Estimated by a model fitted to DFT

Within ML-predicted r2SCAN+rVV10, Fd-3m YIr2(100) on P63/mmc Ti2GaN(0001) is found to have an ideal work of separation (W_sep) of 4.92 J/m2.
Cmcm ZrSi2(010) on I4/mmm Y2BiO2(101) was studied in ML-predicted r2SCAN+rVV10, where its ideal work of separation (W_sep) equals 2.03 J/m2.